Surrogate-model predictions

compound & method & remark & result \\
\hline
NaCl-type KI(110)/t-ZrO2(100) junction & ML-predicted r2SCAN+rVV10 & - & work of separation (WoS) 0.46 J/m^2 \\
β-Co(100)/hexagonal PtSn(10-10) junction & ML-predicted r2SCAN+rVV10 & - & work of separation (WoS) 2.55 J/m^2 \\
Pb(001) on a rutile-type SiO2(110) substrate & ML-predicted r2SCAN+rVV10 & this method failed a lab check: a work of adhesion's change between two substrates & interfacial cleavage energy 0.5 J/m^2 \\
hexagonal YB2(10-11)/tetragonal Ca4Sb2O(001) junction & ML-predicted r2SCAN+rVV10 & this method failed a lab check: work of separation & work of separation (WoS) 1.01 J/m^2 \\
Ba(110) on a brookite-type TiO2(001) substrate & ML-predicted r2SCAN+rVV10 & this method failed a lab check: a work of adhesion's change between two substrates & interfacial cleavage energy 1.71 J/m^2 \\
cubic Pd13Te3(100)/cubic NaCl(100) junction & ML-predicted r2SCAN+rVV10 & this method failed a lab check: work of separation & work of separation (WoS) 0.52 J/m^2 \\
tetragonal FePt(101)/tetragonal Sr2TiO4(001) junction & ML-predicted r2SCAN+rVV10 & this method failed a lab check: work of separation & work of separation (WoS) 0.77 J/m^2 \\
orthorhombic PtGe(001)/trigonal Sm2O2S(01-11) junction & ML-predicted r2SCAN+rVV10 & this method failed a lab check: work of separation & work of separation (WoS) 0.9 J/m^2 \\
CrB-type TaB(001)/cubic SrZrO3(110) junction & ML-predicted r2SCAN+rVV10 & this method failed a lab check: work of separation & work of separation (WoS) 1.99 J/m^2 \\
cubic TbHg(110)/monoclinic Nb6C5(11-1) junction & ML-predicted r2SCAN+rVV10 & - & work of separation (WoS) 2.88 J/m^2 \\
Pm-3n V3Sb(110) on Pm-3m TaIr3(110) & ML-predicted r2SCAN+rVV10 & - & work of separation (WoS) 6.9 J/m^2 \\
cubic SrTl(110)/cubic Rb3AuO(110) junction & ML-predicted r2SCAN+rVV10 & this method failed a lab check: work of separation & work of separation (WoS) 0.82 J/m^2 \\
Al(111) on a Sn-terminated Ti2SnC(0001) substrate & ML-predicted r2SCAN+rVV10 & this method has passed no lab check, and failed one on pairs that react & interfacial cleavage energy 1.72 J/m^2 \\
TaN(10-11) (P-6m2)/cubic SnTe(111) junction & ML-predicted r2SCAN+rVV10 & this method failed a lab check: work of separation & work of separation (WoS) 2.5 J/m^2 \\
cubic LuRh2(110)/body-centered cubic Li(110) junction & ML-predicted r2SCAN+rVV10 & - & work of separation (WoS) 2.51 J/m^2 \\
B2 NdHg(111)/cubic HfRu(111) junction & ML-predicted r2SCAN+rVV10 & - & work of separation (WoS) 3.3 J/m^2 \\